Surrogate-model predictions

- cubic NaCl(110)/cubic GaN(110) interface: ML-predicted r2SCAN+rVV10 work of separation 0.73 J m-2